- orthorhombic BaLaCuTe3 (Pnma, No. 62), Li_i: an ML model of the study of a defect (r2SCAN+rVV10, against HSE06's band edges) (remark: further charges may be stable) defect's formation energy in mid-gap, under the growth that favours it 0.52 eV
- cubic ZnAl2O4 (Fd-3m, No. 227), Cl_O, in the growth environment that most promotes this defect: ML-r2SCAN with HSE06 band edges (remark: further charges may be stable) formation energy with Fermi level in mid gap 2.19 eV
- orthorhombic BaZnF4 (Cmc2_1, No. 36), Cu_Zn, in the growth environment that most promotes this defect: ML-r2SCAN with HSE06 band edges (remark: further charges may be stable) formation energy with Fermi level in mid gap -0.13 eV
- hexagonal Ba3Ir(CN)3 (P6_3/m, No. 176), Ni_N, in the growth environment that most promotes this defect: ML-r2SCAN with HSE06 band edges (remark: further charges may be stable) formation energy with Fermi level in mid gap 2.11 eV
- BeMg5As4 (P-3m1), Mg on Be's site, in the growth that favours it most: ML-r2SCAN with HSE06 band edges (remark: further charges may be stable) formation energy with Fermi level in mid gap 0.09 eV
- BiRhTe (P213), interstitial H: an ML model of the study of a defect (r2SCAN+rVV10, against HSE06's band edges) (remark: further charges may be stable) defect's formation energy in mid-gap, under the growth that favours it 1.15 eV
- cubic GeN2 (Pa-3, No. 205), Al_Ge: an ML model of the study of a defect (r2SCAN, against HSE06's band edges) (remark: further charges may be stable) defect's formation energy in mid-gap, under the growth that favours it -0.91 eV
- trigonal Ca2MgO3 (P-3m1, No. 164), In_Mg: an ML model of the study of a defect (r2SCAN, against HSE06's band edges, with one trapped carrier's self-interaction removed) (remark: further charges may be stable) defect's formation energy in mid-gap, under the growth that favours it -0.34 eV
- orthorhombic Be5Sb2Te4 (Pnma, No. 62), H_i: an ML model of the study of a defect (r2SCAN+rVV10, against HSE06's band edges) (remark: further charges may be stable) defect's formation energy in mid-gap, under the growth that favours it 1.54 eV
- tetragonal LiCuZnSnTe4 (I-4, No. 82), Dy_Li, in the growth environment that most promotes this defect: ML-r2SCAN+rVV10 with HSE06 band edges (remark: further charges may be stable) formation energy with Fermi level in mid gap 2.21 eV
- rhombohedral MgCO3 (R-3c, No. 167), O_i, in the growth environment that most promotes this defect: ML-r2SCAN with HSE06 band edges (remark: further charges may be stable) formation energy with Fermi level in mid gap 4.08 eV
- CdBeS2 (Pna21), Cr on Be's site, in the growth that favours it most: ML-r2SCAN with HSE06 band edges (remark: further charges may be stable) formation energy with Fermi level in mid gap 0.99 eV